Surrogate-model predictions

With estimated r2SCAN+rVV10, we obtain for P-6m2 MoP(10-10) on P-43m Cu3TaSe4(110) (remark: this method failed a lab check: work of separation) a W_sep of 0.76 J/m^2.